MnIr2 (space group Immm); ML-r2SCAN; shear modulus μ: 148 GPa
CeIrGe (space group P4/nmm); ML-PBEsol; shear modulus μ: 44.8 GPa
CdSnF<sub>6</sub> (space group R-3); ML-r2SCAN+rVV10; shear modulus μ: 18.0 GPa
ZrPt<sub>3</sub> (space group Pmmn); ML-r2SCAN; shear modulus μ: 85 GPa
Ta<sub>4</sub>FeGeN<sub>2</sub> (space group P-6m2); ML-r2SCAN; shear modulus μ: 103 GPa
Ba<sub>2</sub>Y(BO<sub>3</sub>)<sub>2</sub>Cl (space group P2<sub>1</sub>/m); ML-r2SCAN; shear modulus μ: 31.4 GPa
CdAl10SnTe12Se6 (space group P1); ML-r2SCAN+rVV10; shear modulus μ: 17.7 GPa
CdLa2GeN4 (space group Pnma); ML-r2SCAN+rVV10; shear modulus μ: 56 GPa